Surrogate-model predictions

Task: estimate the ML-r2SCAN result for Sn_Zn–V_Zn pair in the 0 charge state in zinc-blende ZnTe.
Answer: kinetic barrier to long-range diffusion 1.54 eV

Task: estimate the ML-estimated HSE06 result for a N_i interstitial paired with a Ni_i interstitial in monoclinic HfO2 (remark: shallow levels aren't counted).
Answer: ε(+1/0) above the valence band maximum 2.56 eV

Task: estimate the estimated HSE06 result for a S atom occupying an O site beside Mg in place of one Ge atom in quartz-type GeO2.
Answer: binding energy with the Fermi level at the host's own trapped hole's level 4.18 eV

Q: What does estimated HSE06 give for a germanium atom occupying a zinc site beside fluorine in place of one oxygen atom in B4 ZnO (remark: shallow levels aren't counted)?
A: The transition level above valence band (+3/+1) is 1.52 eV.

Q: What does ML-estimated HSE06 give for Mg occupying one B site next to the Co interstitial in bulk hexagonal BN (remark: shallow levels aren't counted)?
A: The location of ε(+1/0) above the valence band edge is 2.41 eV.

Task: estimate the estimated HSE06 result for Al on La's site next to Sc on La's site in hexagonal La2O3 (P-3m1) (remark: shallow levels aren't counted).
Answer: ε(+1/0) measured down from the conduction band edge 4.64 eV

Q: What does ML-HSE06 give for an interstitial Cr atom paired with Se occupying one Si site at nearest-neighbour distance in diamond cubic Si?
A: The binding energy (positive if they attract) (Se_Si(0) + Cr_i(+1) → Se_Si–Cr_i(+1)) is 0.87 eV.

Q: What does surrogate HSE06 give for Co_i [0] in rhombohedral LiTaO3?
A: The activation energy for migration is 0.71 eV.

Q: What does ML-HSE06 give for a nearest-neighbor pair of interstitial iron and strontium in place of one aluminum atom in wurtzite AlN?
A: The binding energy at E_F = the valence band's top is 0.27 eV.

Task: estimate the ML-estimated HSE06 result for a nearest-neighbor pair of interstitial carbon and aluminum in place of one magnesium atom in MgO (Fm-3m).
Answer: binding energy associated with Al_Mg(+1) + C_i(+4) → Al_Mg–C_i(+5) -1.33 eV

Task: estimate the estimated HSE06 result for the Al monovacancy and Ta occupying one Al site side by side in sapphire (Al2O3).
Answer: E_B (neutral) 9.94 eV

Task: estimate the estimated HSE06 result for the B_Si substitutional defect and S at a site normally held by N on neighbouring sites in beta-Si3N4.
Answer: binding energy for all-neutral constituents 5.66 eV